Surrogate-model predictions

Formula & Method & Work of separation [J/m²] \\
\hline
cubic LaMg₃(100) deposited on hexagonal TaB₂(0001) & estimated r2SCAN+rVV10 & 3.13 \\
hexagonal MoSe₂(0001) deposited on tetragonal Cs₂HgO₂(101) & estimated r2SCAN+rVV10 & 0.21 \\